Estimates for ideal, clean interfaces

Formula  Functional  Remark  Result
monoclinic Ba₃As₁₄(011) on trigonal BaZnO₂(10-10)  ML-r²SCAN+rVV10  -  ideal work of separation (W_sep) 0.6 J m⁻²
hexagonal TaB₂(0001) on tetragonal Sn(100)  ML-r²SCAN+rVV10  -  ideal work of separation (W_sep) 3.2 J m⁻²
tetragonal ZrH₂(112) on cubic Ge(110)  ML-r²SCAN+rVV10  this method failed a lab check: work of separation  ideal work of separation (W_sep) 2.1 J m⁻²
bcc Nb(100) on cubic BaS(100)  ML-r²SCAN+rVV10  this method failed a lab check: work of separation  ideal work of separation (W_sep) 1.1 J m⁻²
orthorhombic Nb₃B₄(001) on tetragonal SnO₂(101)  ML-r²SCAN+rVV10  this method failed a lab check: work of separation  ideal work of separation (W_sep) 4 J m⁻²
tetragonal MnGa(001) on cubic TiN(100)  ML-r²SCAN+rVV10  -  ideal work of separation (W_sep) 2.3 J m⁻²
tetragonal Ni₂B(211) on rhombohedral RbDyO₂(10-14)  ML-r²SCAN+rVV10  this method failed a lab check: work of separation  ideal work of separation (W_sep) 1.3 J m⁻²
cubic LuMg(100) on hexagonal CdSe(10-10)  ML-r²SCAN+rVV10  this method failed a lab check: work of separation  ideal work of separation (W_sep) 2.2 J m⁻²
I41/amd HfSiO4(100) on P-3m1 La2O3(0001)  ML-r²SCAN+rVV10  -  ideal work of separation (W_sep) 2 J m⁻²
P63/m Ti3Se4(11-20) on Pm-3m Ti3AlN(110)  ML-r²SCAN+rVV10  -  ideal work of separation (W_sep) 2.1 J m⁻²
P63/mmc TaS2(0001) on P4/nmm ZrSiSe(001)  ML-r²SCAN+rVV10  -  ideal work of separation (W_sep) 0.3 J m⁻²
fcc Th(111) on cubic Mg₂Ge(110)  ML-r²SCAN+rVV10  this method failed a lab check: work of separation  ideal work of separation (W_sep) 1.7 J m⁻²
hexagonal NdGa₂(0001) on hexagonal Nb₃Te₄(10-10)  ML-r²SCAN+rVV10  -  ideal work of separation (W_sep) 1.8 J m⁻²
hexagonal Ti₂GaC(0001) on tetragonal Mo₂B(001)  ML-r²SCAN+rVV10  -  ideal work of separation (W_sep) 4.9 J m⁻²
tetragonal MnF₂(100) on cubic CdTe(100)  ML-r²SCAN+rVV10  -  ideal work of separation (W_sep) 0.3 J m⁻²
Mo(110) on ZrO2(100) (polar orthorhombic hafnia structure)  ML-r²SCAN+rVV10  this method failed a lab check: a work of adhesion's change between two substrates  separation work 2.2 J m⁻²